formula; symmetry; case; functional; remark; transition level above valence band (0/-1) [eV]
SrLa2TiN4; Cmcm, No. 63; V(Ti) defect; ML-HSE06 hybrid DFT; further charges may be stable; 1.64